Compound & Symmetry & System & Method & Electron work function [eV] \\
\hline
Ta5Nb6In5Fe4 & I-42m & (102) surface & ML-DFT-r2SCAN & 4.15 \\
(11$\bar{2}$0) Mn$_4$CaS$_8$ surface & R$\bar{3}$m & - & ML-r2SCAN+rVV10 & 5.50 \\